Cu5RuAl2 (C2/m)
functional: ML-r²SCAN
C12: 135 GPa

trigonal V2Ru3Be (#164)
functional: ML-r²SCAN
C12: 175 GPa

monoclinic Rb2KUO4 (#12)
functional: ML-r2SCAN+U
C12: 31 GPa

cubic Sr4CaMg2Al2S4O14 (#195)
functional: ML-r²SCAN
C12: 49 GPa

BaMgVF6 (P-31m)
functional: ML-r2SCAN+U
C12: 59 GPa

As3P3PdRh2 (C2/c)
functional: ML-r²SCAN
C12: 90 GPa

orthorhombic Y2Ge3 (#71)
functional: ML-r²SCAN
C12: 52 GPa

MoIr3 (Pm-3m)
functional: ML-r²SCAN
C12: 229 GPa